Q: What does ML-r²SCAN shifted to the HSE06 gap give for BaSn(PO4)2 in R-3m?
A: The estimated absorption edge offset above Eg is 0.778 eV.

Q: What does ML-r2SCAN meta-GGA give for Fe7Al in I4/mmm?
A: The imaginary part of the interband dielectric function at 1.5 eV is 22.4.

Q: What does ML-r2SCAN meta-GGA give for RhAu2Zn8 in C2/m?
A: The −ε′/ε″ (633 nm) is 0.73.

Q: What does ML-r²SCAN shifted to the HSE06 gap give for CaAg2S2 in P-3m1?
A: The photon energy at which the direct absorption coefficient reaches 1 μm⁻¹ is 1.96 eV.